A substitutional As impurity at the Si site in SiSe2 (silicon(IV) selenide) in Ibam, no. 72 was studied in ML-DD-RSH-CAM (remark: further charges may be stable), where its transition level above valence band (0/-1) equals 1.99 eV.
The (001) surface of Ga4SiSb2Te in I-42m was studied in ML-r2SCAN+rVV10, where its surface energy equals 0.86 J/m2.
Sr5Al5Si4Sb9 in P-1 was studied in ML-r2SCAN+rVV10, where its formation energy equals -0.52 eV/atom.
Within ML-DFT-r2SCAN, ScWH2 in Cmcm, no. 63 is found to have a bulk modulus of 151 GPa.
A (121)-oriented surface of Zr4W in I4/m, no. 87 was studied in ML-r2SCAN+rVV10, where its work function equals 4.20 eV.
the Sb(0001)–ZrNCl monolayer interface was studied in ML-r2SCAN+rVV10 with HSE06 band edges (remark: this method failed a lab check), where its electron barrier equals 0.22 eV.
an In0.25Al0.5Ga0.25N/Al0.5625Ga0.4375N heterostructure on a (0001) In0.125Ga0.875N substrate was studied in ML-HSE06+SOC (remark: this method failed a lab check), where its hole barrier from the first layer into the second equals 0.13 eV.
Within ML-HSE06+SOC, an In0.8125Al0.1875As0.8125Sb0.1875/In0.25Ga0.75Sb heterostructure on a (001) InP substrate (remark: this method failed a lab check) is found to have an electron barrier from the first layer into the second of 0.59 eV.